ScAg5Al (P4/mmm)
functional: ML-r²SCAN
absorption of a small sphere in water (400 to 700 nm): 22.0 μm²/μm³

orthorhombic YbZrTi2Si6Os2 (#35)
functional: ML-r²SCAN
absorption of a small sphere in water (400 to 700 nm): 12.1 μm²/μm³

cubic Sr4NiCo3O12 (#229)
functional: ML-r²SCAN
absorption of a small sphere in water (400 to 700 nm): 25.9 μm²/μm³

orthorhombic Sc3CrSi8 (#71)
functional: ML-r²SCAN
absorption of a small sphere in water (400 to 700 nm): 11.4 μm²/μm³

monoclinic La6Ir2PtCu3 (#12)
functional: ML-r²SCAN
absorption of a small sphere in water (400 to 700 nm): 19.5 μm²/μm³

tetragonal RhPt6Co (#123)
functional: ML-r²SCAN
absorption of a small sphere in water (400 to 700 nm): 10.6 μm²/μm³

cubic CaMgScAu2Se2 (#216)
functional: ML-r²SCAN
absorption of a small sphere in water (400 to 700 nm): 15.7 μm²/μm³

tetragonal Ti2NbGe (#123)
functional: ML-r²SCAN
absorption of a small sphere in water (400 to 700 nm): 12.0 μm²/μm³

CaYAu2 (Amm2)
functional: ML-r²SCAN
absorption of a small sphere in water (400 to 700 nm): 34.2 μm²/μm³

hexagonal ordered Ba0.5Sr0.5Ga2 (#191)
functional: ML-r²SCAN
absorption of a small sphere in water (400 to 700 nm): 16.7 μm²/μm³

Fe9Si (P-1)
functional: ML-r²SCAN
absorption of a small sphere in water (400 to 700 nm): 15.4 μm²/μm³

tetragonal Ta2Nb6Cr3Ir12W2 (#129)
functional: ML-r²SCAN
absorption of a small sphere in water (400 to 700 nm): 8.62 μm²/μm³

ZrPtBeAl2 (I-4m2)
functional: ML-r²SCAN
absorption of a small sphere in water (400 to 700 nm): 16.1 μm²/μm³

hexagonal ordered YNiSb0.5P0.5 (#187)
functional: ML-r²SCAN
absorption of a small sphere in water (400 to 700 nm): 18.9 μm²/μm³

rhombohedral La3Pd2 (#167)
functional: ML-r²SCAN
absorption of a small sphere in water (400 to 700 nm): 25.1 μm²/μm³

HfV3Ti4 (Pmm2)
functional: ML-r²SCAN
absorption of a small sphere in water (400 to 700 nm): 11.8 μm²/μm³